Surrogate-model predictions

[ML-estimated HSE06] alpha-Al2O3, Ca on Al's site next to interstitial C: defect-pair binding energy for Ca_Al(-1) + C_i(+4) → Ca_Al–C_i(+3) = 2.61 eV
[ML-estimated HSE06] silicon, interstitial C as a nearest neighbour of the Cr_i defect: binding energy (positive if they attract) (Fermi level at the valence band's top) = 0.99 eV
[estimated HSE06] cubic diamond (C), interstitial N atom adjacent to a single As atom replacing C: neutral binding energy = 3.31 eV
[ML-estimated HSE06] monoclinic HfO2 (P21/c), In occupying one Hf site and the C interstitial side by side: equilibrium binding energy at the conduction band's bottom = -0.44 eV
[ML-estimated HSE06] h-BN, Mg on B's site next to interstitial Co: binding energy of the pair in charge state +1 = 2.7 eV
[surrogate HSE06] beta-Si3N4 (P63/m), C-on-Si substitution and an extra K atom between lattice sites side by side: binding energy (positive if they attract) (C_Si(-1) + K_i(+1) → C_Si–K_i(0)) = 1.94 eV
[surrogate HSE06] diamond-cubic Ge (Fd-3m), Br on the Ge sublattice in the first coordination shell of an interstitial Ge atom: binding energy when E_F lies at mid-gap = 1.75 eV
[estimated HSE06] rutile GeO2, vacant Ge site next to a Fe_i interstitial: binding energy (positive if they attract) (v_Ge(-2) + Fe_i(+2) → v_Ge–Fe_i(0)) = 5.34 eV
[ML-HSE06] crystalline InGaZnO4, with Ga and Zn ordered in rows, 1NN complex of Sn on the In sublattice with Ca occupying one Ga site: binding energy associated with Ca_Ga(0) + Sn_In(+1) → Ca_Ga–Sn_In(+1) = 0.11 eV
[surrogate HSE06] tetragonal SrTiO3, interstitial Cl atom immediately neighbouring the Ga_O substitutional defect: binding energy of the complex formed via Ga_O(0) + Cl_i(0) → Ga_O–Cl_i(0) = 0.63 eV
[ML-HSE06] 4H-SiC (P63mc), one Ge atom in place of a host Si atom and one Sc atom in place of a host C atom on neighbouring sites: complex binding energy with E_F at the valence band's top = 0.26 eV
[estimated HSE06] β-Ga2O3, Li on Ga's site next to interstitial Ga: binding energy of the complex formed via Li_Ga(0) + Ga_i(+3) → Li_Ga–Ga_i(+3) = 2.19 eV
[surrogate HSE06] rutile SnO2, 1NN complex of the Mg_Sn substitutional defect with In on the Sn sublattice: complex binding energy, In_Sn(0) + Mg_Sn(0) → In_Sn–Mg_Sn(0) = 1.04 eV
[surrogate HSE06] HfSiO4 (I41/amd), Zr_Hf-Co_i complex: fixed-charge binding energy (q = +3) = 0.09 eV
[ML-predicted HSE06] bixbyite Y2O3, I on the O site paired with substitutional Te on the O sublattice: complex binding energy for total charge -1 = 0.78 eV
[ML-predicted HSE06] bixbyite In2O3 (Ia-3), Br on O's site next to Mg on In's site: defect-pair binding energy for Br_O(+1) + Mg_In(-1) → Br_O–Mg_In(0) = 0.88 eV
[estimated HSE06] wurtzite GaN, nearest-neighbour configuration of a single O atom replacing N and one Cl atom in place of a host N atom: complex binding energy with E_F at the valence band's top = -0.82 eV
[ML-estimated HSE06] zinc-blende SiGe, Bi atom occupying a Si site next to a Sb atom occupying a Si site, an ordered alloy: binding energy of the neutral pair = 0.34 eV
[estimated HSE06] zinc-blende GaSb, Sc on Ga's site next to Ta on Ga's site: fixed-charge binding energy for Sc_Ga(0) + Ta_Ga(0) → Sc_Ga–Ta_Ga(0) = 0.05 eV
[ML-HSE06] bixbyite Sc2O3, N_O-Se_O complex: binding energy of the complex formed via N_O(+2) + Se_O(+1) → N_O–Se_O(+3) = 1.56 eV
[surrogate HSE06] fluorite CaF2, N at a site normally held by F with an interstitial Na atom as its nearest neighbour: binding energy for N_F(0) + Na_i(+1) → N_F–Na_i(+1) = 0.36 eV
[surrogate HSE06] 2H-AlN, Ge on the Al sublattice next to Nb substituting for Al: pair binding energy for a Fermi level at the valence band's top = -1.05 eV
[estimated HSE06] zincite (ZnO), Ag_Zn-V_O pair: charge-conserving binding energy for Ag_Zn(-1) + v_O(+2) → Ag_Zn–v_O(+1) = 1.71 eV
[surrogate HSE06] HfZrO4 (Pc), Be substituting for Zr next to substitutional Ga on the Zr sublattice, an ordered alloy: neutral-state association energy = 1.19 eV